Surrogate-model predictions for known or invented materials:

formula, symmetry, theory, estimated smallest same-k valence-to-conduction gap with SOC [eV]
Tl2Bi2SeO3, P1, ML-r²SCAN+rVV10, 1.32
ZnAs2S4, C2/m, ML-DFT-HSE06, 1.60